A fitted model's guesses for possibly hypothetical materials (not simulated directly).

[ML-r²SCAN] PSbO₄ (#51): hole effective mass = 1.35 m0
[ML-r²SCAN+U] Sr₂Ti₇V₂₁Cd₂O₃₂ (#8): hole effective mass = 9.7 m0
[ML-r²SCAN] Ca₃B₂N₄ (#12): hole effective mass = 1.10 m0
[ML-r²SCAN] double perovskite He₂CaZrF₆: hole effective mass = 7.1 m0